| formula | space group | functional | result |
|---|---|---|---|
| VBaSe₄ | P1 | ML-r2SCAN+rVV10 | volume 27.6 Å³/atom |
| Zr₃AlF₁₅ | R-3c | ML-r²SCAN | F_vib including zero-point energy at 600 K -59 meV atom⁻¹ |
| PaCs₂F₇ | C2/c | ML-r²SCAN | ionic part of the relative permittivity 7.0 |
| O₁₇H₁₇BrMg₂ | P-1 | ML-r2SCAN+rVV10 shifted to the HSE06 gap | direct optical absorption onset E_onset at 10 μm⁻¹ 6.95 eV |
| Al₅Cu₅Zr₂ | Pmmm | ML-r²SCAN | bulk resistivity × electron mean free path 19.2 ×10⁻¹⁶ Ω m² |
| Pb₃W₃Cs₂Se₆ | P-6 | ML-r2SCAN+rVV10 | estimated minimum direct band gap 1.04 eV |
| BeV₂ | Fddd | ML-r²SCAN | αs (opaque sample) 38.4 % |
| Sn₇In₂₁Zn₃Mn | Pm-3m | ML-r²SCAN | CIELAB lightness L* 91.7 |